# Surrogate-model predictions (not simulated directly)

When Gd and Se on each other's sites in GdCrOSe$_{2}$ (C2/m, no. 12) (charge: 0) is calculated with ML-r²SCAN, the energy to exchange two nearby atoms is 8.07 eV.
We ran ML-r²SCAN on Sr$_{8}$Si$_{4}$Pb$_{7}$O$_{30}$ (Pm$\bar{3}$m, no. 221) and found that its electron effective mass is 0.30 m_e.